Machine-learning estimates for materials that may not exist (not calculations):

| Compound | Space group | Method | Result |
|---|---|---|---|
| Ba5BiSbO2 | Ibam | ML-r²SCAN, quasi-harmonic to first order | r2SCAN-calculated average linear thermal expansivity at T = 300 K 15.2 ×10⁻⁶ K⁻¹ |
| Ru3Au13 | P4/mmm | ML-r²SCAN, quasi-harmonic to first order | r2SCAN-calculated average linear thermal expansivity at T = 300 K 14.7 ×10⁻⁶ K⁻¹ |
| CrCo3Sb16P4 | P2/m | ML-DFT (r2SCAN) | mean linear CTE at 300 K 9.7 ×10⁻⁶ K⁻¹ |
| nickel orthotitanate | Fd-3m | ML-r²SCAN, quasi-harmonic to first order | r2SCAN-calculated average linear thermal expansivity at T = 300 K 5.9 ×10⁻⁶ K⁻¹ |
| Ta3B4 | Immm | ML-DFT (r2SCAN) | mean linear CTE at 300 K 5.2 ×10⁻⁶ K⁻¹ |
| Mo4CrGe | I422 | ML-r²SCAN, quasi-harmonic to first order | r2SCAN-calculated average linear thermal expansivity at T = 300 K 6.9 ×10⁻⁶ K⁻¹ |
| magnesium silicon nitride | R-3m | ML-r²SCAN, quasi-harmonic to first order | r2SCAN-calculated average linear thermal expansivity at T = 300 K 7.0 ×10⁻⁶ K⁻¹ |
| C18H26N6O10 | P-1 | ML-r²SCAN, quasi-harmonic to first order | r2SCAN-calculated average linear thermal expansivity at T = 300 K 21.4 ×10⁻⁶ K⁻¹ |
| ScNi5B2 | Immm | ML-r²SCAN, quasi-harmonic to first order | r2SCAN-calculated average linear thermal expansivity at T = 300 K 10.0 ×10⁻⁶ K⁻¹ |
| Sc3CuHg3Po3 | Cmc2_1 | ML-r²SCAN, quasi-harmonic to first order | r2SCAN-calculated average linear thermal expansivity at T = 300 K 18.0 ×10⁻⁶ K⁻¹ |
| NaTa3N5 | C2/m | ML-DFT (r2SCAN) | mean linear CTE at 300 K 7.9 ×10⁻⁶ K⁻¹ |
| Ti4Al4ZnFe3CoRh3 | F-43m | ML-r²SCAN, quasi-harmonic to first order | r2SCAN-calculated average linear thermal expansivity at T = 300 K 8.4 ×10⁻⁶ K⁻¹ |
| Rh2Si | Pnma | ML-DFT (r2SCAN) | mean linear CTE at 300 K 8.7 ×10⁻⁶ K⁻¹ |
| MgAl2La4O10 | Pnnm | ML-r²SCAN, quasi-harmonic to first order | r2SCAN-calculated average linear thermal expansivity at T = 300 K 10.0 ×10⁻⁶ K⁻¹ |
| La6Sc7N4Cl15 | Pm | ML-r²SCAN, quasi-harmonic to first order | r2SCAN-calculated average linear thermal expansivity at T = 300 K 14.3 ×10⁻⁶ K⁻¹ |
| sodium tetraselenoantimonate | I-42m | ML-DFT (r2SCAN) | mean linear CTE at 300 K 25.8 ×10⁻⁶ K⁻¹ |
| ScIn2PS2 | I-4m2 | ML-r²SCAN+rVV10, quasi-harmonic to first order | r2SCAN-calculated average linear thermal expansivity at T = 300 K 7.3 ×10⁻⁶ K⁻¹ |
| AuGa | Pnma | ML-DFT (r2SCAN) | mean linear CTE at 300 K 17.9 ×10⁻⁶ K⁻¹ |
| Ca5ZnIrO9 | Pc | ML-r²SCAN, quasi-harmonic to first order | r2SCAN-calculated average linear thermal expansivity at T = 300 K 10.4 ×10⁻⁶ K⁻¹ |
| trisilicon tetranitride | I-43m | ML-r²SCAN, quasi-harmonic to first order | r2SCAN-calculated average linear thermal expansivity at T = 300 K 1.2 ×10⁻⁶ K⁻¹ |
| PtTi2O6 | P42/mnm | ML-r²SCAN, quasi-harmonic to first order | r2SCAN-calculated average linear thermal expansivity at T = 300 K 4.5 ×10⁻⁶ K⁻¹ |
| MgPt4Zn8 | I4/mmm | ML-r²SCAN, quasi-harmonic to first order | r2SCAN-calculated average linear thermal expansivity at T = 300 K 13.7 ×10⁻⁶ K⁻¹ |
| CsNb2O6 | Fd-3m | ML-r²SCAN, quasi-harmonic to first order | r2SCAN-calculated average linear thermal expansivity at T = 300 K 9.6 ×10⁻⁶ K⁻¹ |
| V3WMn2 | P4/mmm | ML-r²SCAN, quasi-harmonic to first order | r2SCAN-calculated average linear thermal expansivity at T = 300 K 9.1 ×10⁻⁶ K⁻¹ |